{"formula": "Ba1 Bi1 O7 Rb1 U1", "sg": "#40", "xc": "ML-r2SCAN", "mean lattice thermal conductivity with one isotope of each element at 300 K by the Boltzmann equation in r2SCAN [W/(m K)]": 2.1}
{"formula": "stannite Cu₂MgSnS₄", "case": "temperature: 300", "xc": "ML-r2SCAN+rVV10", "mean lattice thermal conductivity with one isotope of each element at 300 K by the Boltzmann equation in r2SCAN [W/(m K)]": 6}
{"formula": "La5 O12 Y3", "sg": "#24", "xc": "ML-r2SCAN", "mean lattice thermal conductivity with one isotope of each element at 300 K by the Boltzmann equation in r2SCAN [W/(m K)]": 6}
{"formula": "NaCaPO4", "sg": "P31c", "case": "at 300 K", "xc": "ML-r2SCAN", "isotopically pure lattice thermal conductivity [W/(m K)]": 1.7}
{"formula": "As4 S3 Se3", "sg": "#26", "case": "temp. 300 K", "xc": "ML-r2SCAN+rVV10", "isotopically pure lattice thermal conductivity [W/(m K)]": 1.3}
{"formula": "Ga2 S1 Se2", "sg": "#97", "case": "temp. 300 K", "xc": "ML-r2SCAN+rVV10", "isotopically pure lattice thermal conductivity [W/(m K)]": 5}
{"formula": "MgSc2S4", "sg": "Cm", "case": "at 300 K", "xc": "ML-r2SCAN+rVV10", "isotopically pure lattice thermal conductivity [W/(m K)]": 7}
{"formula": "Ba1 O6 Sr5", "sg": "#12", "xc": "ML-r2SCAN", "mean lattice thermal conductivity with one isotope of each element at 300 K by the Boltzmann equation in r2SCAN [W/(m K)]": 4}
{"formula": "Cu1 S4 Y1 Zr1", "sg": "#74", "case": "temp. 300 K", "xc": "ML-r2SCAN", "isotopically pure lattice thermal conductivity [W/(m K)]": 4}
{"formula": "Mg3 Po1 Te2", "sg": "#36", "xc": "ML-r2SCAN+rVV10", "mean lattice thermal conductivity with one isotope of each element at 300 K by the Boltzmann equation in r2SCAN [W/(m K)]": 6}
{"formula": "Ca2AsN3", "sg": "Cmc21", "case": "at 300 K", "xc": "ML-r2SCAN", "isotopically pure lattice thermal conductivity [W/(m K)]": 10}
{"formula": "S9 Se1 Si2 Sm1 Ta3", "sg": "#5", "case": "temperature: 300", "xc": "ML-r2SCAN+rVV10", "mean lattice thermal conductivity with one isotope of each element at 300 K by the Boltzmann equation in r2SCAN [W/(m K)]": 5}
{"formula": "Cu1 Mg1 O7 V2", "sg": "#5", "case": "temp. 300 K", "xc": "ML-r2SCAN", "isotopically pure lattice thermal conductivity [W/(m K)]": 1.8}
{"formula": "Al1 Te3 Y1", "sg": "#62", "case": "temp. 300 K", "xc": "ML-r2SCAN+rVV10", "isotopically pure lattice thermal conductivity [W/(m K)]": 1.4}
{"formula": "Zn2TeS", "sg": "I-42d", "xc": "ML-r2SCAN", "mean lattice thermal conductivity with one isotope of each element at 300 K by the Boltzmann equation in r2SCAN [W/(m K)]": 14}
{"formula": "Li4Gd3TcP2O14", "sg": "P-1", "case": "temperature: 300", "xc": "ML-r2SCAN", "mean lattice thermal conductivity with one isotope of each element at 300 K by the Boltzmann equation in r2SCAN [W/(m K)]": 2.8}
{"formula": "Rb6Re2Ni3Ru3O22", "sg": "P21/c", "case": "at 300 K", "xc": "ML-r2SCAN", "isotopically pure lattice thermal conductivity [W/(m K)]": 1.2}
{"formula": "Br1 F1 Sr1", "sg": "#129", "case": "temp. 300 K", "xc": "ML-r2SCAN", "isotopically pure lattice thermal conductivity [W/(m K)]": 2.6}
{"formula": "F13 Hf1 O21 Pu14 Ti1", "sg": "#2", "case": "temp. 300 K", "xc": "ML-r2SCAN+U", "isotopically pure lattice thermal conductivity [W/(m K)]": 2.8}
{"formula": "Co4 S8 Sn1", "sg": "#216", "case": "temp. 300 K", "xc": "ML-r2SCAN", "isotopically pure lattice thermal conductivity [W/(m K)]": 14}
{"formula": "Y2Cu5Ni3Sb3Te9Se4", "sg": "P-1", "xc": "ML-r2SCAN+rVV10", "mean lattice thermal conductivity with one isotope of each element at 300 K by the Boltzmann equation in r2SCAN [W/(m K)]": 1.0}
{"formula": "ScIrS3", "sg": "R-3m", "case": "at 300 K", "xc": "ML-r2SCAN+rVV10", "isotopically pure lattice thermal conductivity [W/(m K)]": 15}
{"formula": "Mo1 N4 Zn3", "sg": "#121", "case": "temp. 300 K", "xc": "ML-r2SCAN", "isotopically pure lattice thermal conductivity [W/(m K)]": 40}
{"formula": "Ag1 Al1 O2", "sg": "#227", "case": "temp. 300 K", "xc": "ML-r2SCAN", "isotopically pure lattice thermal conductivity [W/(m K)]": 16}
{"formula": "Ga2 Mg1 O6 Sn1", "sg": "#148", "xc": "ML-r2SCAN", "mean lattice thermal conductivity with one isotope of each element at 300 K by the Boltzmann equation in r2SCAN [W/(m K)]": 11}
{"formula": "Ag2 B2 O1 S3", "sg": "#5", "case": "temp. 300 K", "xc": "ML-r2SCAN", "isotopically pure lattice thermal conductivity [W/(m K)]": 1.5}
{"formula": "Sn3 Sr1 Te4", "sg": "#6", "case": "temp. 300 K", "xc": "ML-r2SCAN", "isotopically pure lattice thermal conductivity [W/(m K)]": 0.8}
{"formula": "Cs4 K2 O7 Pb2", "sg": "#14", "case": "temperature: 300", "xc": "ML-r2SCAN", "mean lattice thermal conductivity with one isotope of each element at 300 K by the Boltzmann equation in r2SCAN [W/(m K)]": 0.6}
{"formula": "Ba1 Ni1 O5 Pr2", "sg": "#156", "case": "temp. 300 K", "xc": "ML-r2SCAN+rVV10", "isotopically pure lattice thermal conductivity [W/(m K)]": 2.2}
{"formula": "Er4 Ge2 Hf1 O12", "sg": "#8", "xc": "ML-r2SCAN", "mean lattice thermal conductivity with one isotope of each element at 300 K by the Boltzmann equation in r2SCAN [W/(m K)]": 9}
{"formula": "SmCoO₃ perovskite", "case": "temp. 300 K", "xc": "ML-r2SCAN+U", "isotopically pure lattice thermal conductivity [W/(m K)]": 9}
{"formula": "La1 S6 Se3 Te3 Tm6 Y1", "sg": "#1", "xc": "ML-r2SCAN+rVV10", "mean lattice thermal conductivity with one isotope of each element at 300 K by the Boltzmann equation in r2SCAN [W/(m K)]": 2.4}